Predictions of a model fitted to DFT (not simulated directly)

With ML-r2SCAN meta-GGA, we obtain for hexagonal Ni₄YC₂P (P-6m2, hexagonal) a Young's modulus of 203 GPa.